According to ML-r2SCAN+rVV10 with HSE06 band edges, Be_B in BSe3Tl3 (P2_1/m, monoclinic) (remark: further charges may be stable) has a transition level above valence band (0/-1) of 0.00 eV.
At the ML-HSE06+SOC level, the In0.3125Ga0.6875As0.4375Sb0.5625–InAs heterointerface (substrate: AlAs0.125Sb0.875(001)) (remark: this method failed a lab check) shows an electron barrier from the first layer into the second of -0.41 eV.
According to ML-r2SCAN+rVV10 with HSE06 band edges, Fm-3m RbH(100) on Pm-3m SrTiO3(110) has a valence offset (film less substrate) of 1.86 eV.
According to ML-r²SCAN, amorphous Ge19.2Y10.5La6.5O63.8 (remark: a learned potential made the glass) has a predicted gap with tail states of 3.93 eV.
According to ML-r2SCAN+rVV10, Al2BeO6Ti (Cm, monoclinic) has a predicted band gap of 3.32 eV.
At the ML-r²SCAN level, a single Hf ↔ Mg site swap in Hf4Mg2Si5 (Ibam, orthorhombic) (charge: 0) shows an energy to exchange two nearby atoms of 0.73 eV.
According to ML-r2SCAN+rVV10, amorphous Ga17.8Sn10.1Mg7.7Zn4.9O59.5 (remark: a learned potential made the glass) has a Young's modulus of 121 GPa.
According to ML-r²SCAN, Hg3K2Sn2 (R-3m, rhombohedral) has a predicted band gap of 0.00 eV.
According to ML-r²SCAN, amorphous Co29Ti32Ir22Si17 (remark: a learned potential made the glass) has a density of 9.54 g/cm³.
At the ML-r²SCAN level, C3P3Si2Ti8 (I4/mmm, tetragonal) shows a plasma frequency of 2.69 eV.
According to ML-r²SCAN, Ca3N6PuZr2 (C2/m, monoclinic) has a mean electron mass of 0.75 electron masses.
According to ML-r²SCAN, Cr2Ir5Mo (I4/mmm, tetragonal) has a plasma frequency of 5.03 eV.
According to ML-r2SCAN+U+rVV10, F15Fe2Li3MoOs (Pbca, orthorhombic) has an energy of formation of -2.63 eV per atom.
According to ML-r²SCAN, CsC4O2N2H3Se (C2/m, monoclinic) (remark: without LO-TO splitting) has a top optical phonon of 3427 cm⁻¹.
At the ML-r2SCAN+rVV10 level, BaCa2MnSe4 (Cmcm, orthorhombic) shows a mean electron mass of 0.61 electron masses.
At the ML-r2SCAN+rVV10 level, amorphous Ca37.3Si5.7Pb4.2O52.8 (remark: a learned potential made the glass) shows a density of 3.66 g/cm³.